formula; theory; interface energy E_int [J/m2]
ZnO(000-1) with a ScNiGa2 overlayer; ML-r2SCAN; -3.28
BAs(001) with a Sn overlayer; ML-r2SCAN; 0.48
Si(001) with an AuAl2 overlayer; ML-r2SCAN; 1.09
6H-SiC(0001) with an YGa2 overlayer; ML-r2SCAN; 1.73
Nb2AlC on CdZnTe2(110); ML-r2SCAN; 0.67
Ge(001) with a PdBi2 overlayer; ML-r2SCAN; 0.64
YAu on Cd2SeTe(001); ML-r2SCAN; -0.93
Cd2SeTe(001) with a ZrGe2 overlayer; ML-r2SCAN; -0.21